{"formula": "CeFe(PSe4)2", "sg": "P-3", "xc": "ML-HSE06 hybrid DFT", "estimated bandgap energy [eV]": 0.84}
{"formula": "a-SiO2/a-HfO2 heterostructure with a ternary oxide interlayer of 75 cation% Sr and 25 cation% Sm", "xc": "ML-r2SCAN meta-GGA", "remark": "a learned potential made the glass; this method failed a lab check; the HfO2 is largely crystalline", "threshold voltage shift [V]": -1.026}
{"formula": "Bi16 Ca7 Cu1 O48 Sn8", "sg": "P-1, No. 2", "xc": "ML-HSE06 hybrid DFT", "estimated bandgap energy [eV]": 3.09}
{"formula": "SrSnO3(001) (orthorhombic perovskite type)–Ir(001) interface", "xc": "ML-r2SCAN+rVV10", "remark": "this method failed a lab check", "interfacial cleavage energy [J m⁻²]": 2.31}
{"formula": "Ga1 Pd1(112)", "sg": "P4/mmm, No. 123", "xc": "ML-r2SCAN+rVV10", "electron work function [eV]": 4.61}
{"formula": "NaRhO2(0001) [R-3m] deposited on SrMg2As2(0001) [P-3m1]", "xc": "ML-r2SCAN+rVV10 with HSE06 band edges", "valence band discontinuity ΔEv (positive if higher in NaRhO2) [eV]": -0.91}
{"formula": "amorphous Sb oxynitride with 40% N", "xc": "ML-r2SCAN meta-GGA", "remark": "a learned potential made the glass", "energy of formation per atom [eV/atom]": -1.06}
{"formula": "I8 Pb2 Pd1", "sg": "C2/m, No. 12", "xc": "ML-r2SCAN+rVV10", "CBM effective mass [mₑ]": 0.93}
{"formula": "a-Ge90Sb10 (at.%)", "xc": "ML-r2SCAN with HSE06's shift", "remark": "a learned potential made the glass; this method failed a lab check", "estimated Tauc-plot optical bandgap [eV]": 0.37}
{"formula": "Sc3CoC4/Ge(001)", "xc": "ML-r2SCAN meta-GGA", "energy per unit interface area [J m⁻²]": 0.11}
{"formula": "Na2SeO4", "sg": "Cmcm", "xc": "ML-r2SCAN meta-GGA", "static dielectric constant": 6.11}
{"formula": "amorphous Te91Ca9 at 2.413 g/cm³", "xc": "ML-r2SCAN+rVV10", "remark": "a learned potential made the glass", "ΔE_form [eV/atom]": 0.06}
{"formula": "RbLaSe2(0001) [R-3m] deposited on SrTiO3(100) [Pm-3m]", "xc": "ML-r2SCAN+rVV10 with HSE06 band edges", "valence band discontinuity ΔEv (positive if higher in RbLaSe2) [eV]": 2.94}
{"formula": "interface between Nb0.6Hf0.4Te1.67N0.42 and GaAs", "xc": "ML-r2SCAN with hybrid band edges", "remark": "a learned potential made the glass; this method failed a lab check", "conduction band discontinuity ΔEc (positive if higher in Nb0.6Hf0.4Te1.67N0.42) [eV]": 1.02}
{"formula": "Ti2N(110) (anti-rutile type)–Ir(111) interface", "xc": "ML-r2SCAN+rVV10", "remark": "this method failed a lab check", "interfacial cleavage energy [J m⁻²]": 4.62}
{"formula": "Au1 Ni4 Ti1(110)", "sg": "F-43m, No. 216", "xc": "ML-r2SCAN+rVV10", "electron work function [eV]": 4.51}
{"formula": "Ac2 As1 Sb1 Se6", "sg": "I4mm, No. 107", "xc": "ML-HSE06 with spin-orbit coupling where it matters, averaged at 300 K, over all directions", "average hole effective mass (HSE06) [mₑ]": 0.37}
{"formula": "amorphous Si58Ga19Al19Zr4 oxide", "xc": "ML-r2SCAN+rVV10", "remark": "a learned potential made the glass", "density (d) [g/cm3]": 2.84}
{"formula": "Ca4 Se1 Te3", "sg": "R3m, No. 160", "case": "tellurium-on-calcium antisite (TeCa)", "xc": "ML-r2SCAN+rVV10 with HSE06 band edges", "remark": "further charges may be stable", "(1-/0) thermodynamic transition level above the valence band edge [eV]": 2.00}
{"formula": "Fm-3m YH2(111) on F-43m CdS(100)", "xc": "ML-r2SCAN+rVV10", "remark": "this method failed a lab check", "work of separation (WoS) [J m⁻²]": 1.52}
{"formula": "Li4 Mn1 O6 Zn1", "sg": "P21212, No. 18", "xc": "ML-r2SCAN+U", "bulk modulus [GPa]": 100}
{"formula": "As1 Fe1(10-11)", "sg": "P63/mmc, No. 194", "xc": "ML-r2SCAN+rVV10", "electron work function [eV]": 4.66}
{"formula": "Ir4 Ta3 Zr1", "sg": "P4/mmm, No. 123", "xc": "ML-r2SCAN meta-GGA", "plasma frequency [eV]": 6.42}
{"formula": "CaCO3(10-14) [R-3c] on a Cu(110) [Fm-3m] substrate, fit 3", "xc": "ML-r2SCAN+rVV10", "remark": "this method failed a lab check", "work of separation (WoS) [J m⁻²]": 0.89}